{"compound": "Y20.4La19.6O60 glass", "method": "ML-r2SCAN", "remark": "a learned potential made the glass", "static dielectric constant ε_0": 22.1}
{"compound": "platinum aluminum antimonide Pt9Al2Sb", "space_group": "P4/mmm", "method": "ML-r2SCAN", "plasma frequency ω_p [eV]": 2.40}
{"compound": "Bi3TeSe3", "space_group": "P21/m", "method": "ML-r²SCAN+rVV10", "formation energy per atom [eV atom⁻¹]": -0.26}
{"compound": "magnesium calcium aluminum oxide MgCaAl4O8", "space_group": "Imm2", "method": "ML-r2SCAN", "electron effective mass m* [mₑ]": 0.44}
{"compound": "Si25.7Zn7.6Bi6.8O40.7N19.1 glass", "method": "ML-r2SCAN", "remark": "a learned potential made the glass", "static dielectric constant ε_0": 9.6}
{"compound": "polar orthorhombic ZrO2", "system": "(210)-oriented surface, from the bulk band edges", "method": "ML-r2SCAN", "IP [eV]": 6.76}
{"compound": "Sc3In/AlGaN2 (10-10) Schottky contact", "method": "ML-r2SCAN", "areal energy density of the interface [J/m^2]": -2.30}
{"compound": "K2TcO3F3", "space_group": "P3m1", "method": "ML-HSE06", "estimated bandgap [eV]": 4.48}
{"compound": "F-43m InP(100) on P-4m2 CdZnTe2(100) [zincblende (110)]", "method": "ML-r²SCAN+rVV10 with HSE06 band edges", "valence band offset (InP relative to CdZnTe2) [eV]": -0.38}
{"compound": "Zn0.1875Cd0.8125Se/AlAs on GaSb(001)", "method": "ML-HSE06 + SOC", "remark": "this method failed a lab check", "conduction band offset (AlAs relative to Zn0.1875Cd0.8125Se) [eV]": 0.59}
{"compound": "holmium tin silicide Ho2SnSi2", "space_group": "Immm", "system": "(121)-oriented surface", "method": "ML-RPBE", "H adsorption energy (RPBE) [eV]": -0.13}
{"compound": "Zn0.4375Mg0.5625S0.6875Te0.3125/In0.4375Al0.4375Ga0.125As0.3125P0.6875 on ZnSe(001)", "method": "ML-HSE06 + SOC", "remark": "this method failed a lab check", "conduction band offset (In0.4375Al0.4375Ga0.125As0.3125P0.6875 relative to Zn0.4375Mg0.5625S0.6875Te0.3125) [eV]": -0.04}
{"compound": "titanium-tin-antimony-tellurium glass (40 at.% Ti, 10 at.% Sn, 9 at.% Sb and 41 at.% Te)", "method": "ML-r²SCAN with HSE06's shift", "remark": "a learned potential made the glass; this method failed a lab check", "estimated E_Tauc [eV]": 1.44}
{"compound": "indium-tin-germanium glass (38 at.% In, 14 at.% Sn and 48 at.% Ge)", "method": "ML-r²SCAN+rVV10", "remark": "a learned potential made the glass", "E [GPa]": 55}
{"compound": "Sr2RuTe", "space_group": "P4/mmm", "method": "ML-r2SCAN", "plasma frequency ω_p [eV]": 3.02}
{"compound": "NaNbO3–Sr0.5Pb0.5Sn0.75Ge0.25O3 heterointerface (substrate: SrZr0.5Sn0.5O3(001))", "method": "an ML model of a dielectric-dependent hybrid + SOC", "remark": "this method failed a lab check", "conduction band offset (Sr0.5Pb0.5Sn0.75Ge0.25O3 relative to NaNbO3) [eV]": 0.08}
{"compound": "Fm-3m NdS(100) on R-3m MgB9N(10-11)", "method": "ML-r²SCAN+rVV10 with HSE06 band edges", "remark": "this method failed a lab check; 4f levels left out", "electron barrier height [eV]": 1.16}
{"compound": "Ta3Mn3Mo2 intermetallic", "space_group": "Cmmm", "method": "ML-PBEsol", "bulk modulus K [GPa]": 258}
{"compound": "germanium-silicon-selenium glass (24 at.% Ge, 10 at.% Si and 66 at.% Se)", "method": "ML-r²SCAN+rVV10", "remark": "a learned potential made the glass", "E [GPa]": 14.8}
{"compound": "Bi7Co16AsO48", "space_group": "Cm", "method": "ML-HSE06", "estimated bandgap [eV]": 1.47}
{"compound": "Be24C9N4", "space_group": "I4/m", "method": "ML-HSE06", "electronic dielectric constant": 6.23}
{"compound": "Ta19.6Si9.5Mg1.5O69.4 glass", "method": "ML-r2SCAN", "remark": "a learned potential made the glass", "per-atom formation energy [eV atom⁻¹]": -2.93}
{"compound": "yttrium gallium telluride YGa3Te6", "space_group": "R-3m", "system": "temperature: 300", "method": "ML-r²SCAN+rVV10", "r2SCAN-BTE orientationally averaged lattice thermal conductivity at 300 K in the isotopically pure limit [W m⁻¹ K⁻¹]": 1.31}
{"compound": "Bi2O2(SO4)", "space_group": "C2/c", "system": "(100)-oriented surface", "method": "ML-r²SCAN+rVV10", "γ_surf [J/m^2]": 0.62}
{"compound": "Zr3Ni intermetallic", "space_group": "P42/n", "method": "ML-r2SCAN", "formation energy per atom [eV atom⁻¹]": -0.19}
{"compound": "ZnSe–AlAs0.5625Sb0.4375 heterointerface (substrate: GaAs(001))", "method": "ML-HSE06 + SOC", "remark": "this method failed a lab check", "valence band offset (ZnSe relative to AlAs0.5625Sb0.4375) [eV]": -1.23}
{"compound": "amorphous As44Ti34Al22 oxynitride with 35% N", "method": "ML-r2SCAN", "remark": "a learned potential made the glass", "estimated electronic band gap taking tail states into account [eV]": 2.00}
{"compound": "Ac (111) (Fm-3m) deposited on CaHBr (001) (P4/nmm), coincidence cell 2", "method": "ML-r²SCAN+rVV10", "remark": "this method failed a lab check", "work of interfacial separation [J/m^2]": 0.31}
{"compound": "LiY2Mg2AlB12", "space_group": "Pmm2", "method": "ML-r2SCAN", "formation energy per atom [eV atom⁻¹]": -0.43}
{"compound": "Tl (0001)–1L-MoS2 interface", "method": "ML-r²SCAN+rVV10", "unrelaxed work of separation W_sep [J/m^2]": 0.50}
{"compound": "rubidium copper molybdenum bromide RbCu2MoBr8", "space_group": "P-1", "method": "ML-r²SCAN+U+rVV10", "electron effective mass m* [mₑ]": 5.4}
{"compound": "AlInP2 (100) (P-4m2) [zincblende (110)]/Ag2BaS2 (0001) (P-3m1) heterointerface", "method": "ML-r²SCAN+rVV10 with HSE06 band edges", "valence band offset (AlInP2 relative to Ag2BaS2) [eV]": 0.42}